solid solution of lanthanum in silver at a temperature of 400 K; ML-r²SCAN; free energy of segregation to grain boundaries -1.0 eV
HgTiO3 (Pm-3m); ML-GW (G0W0 from HSE06); predicted band gap 2.5 eV
amorphous Mg63Pb22Ni15 oxide; ML-r2SCAN with HSE06's shift (remark: a learned potential made the glass; this method failed a lab check); predicted Tauc gap 3.1 eV
Mg3Sc5N7 (Cm), (10-1) surface; ML-r²SCAN; surface energy 1.3 J/m2
SrTiSiO5 (C2/c), F at the O position; ML-HSE (remark: further charges may be stable); transition level above valence band (+1/0) 3.9 eV
Sn2TeSe (R3m), (11-20) surface; ML-r²SCAN; adsorption energy of HCOO by r2SCAN -0.9 eV
Y2Zr2In (P4/mbm); ML-r²SCAN; resistivity at 300 K 113 μΩ cm
Zn3S2O9 (P21/m); ML-HSE; electronic permittivity 2.8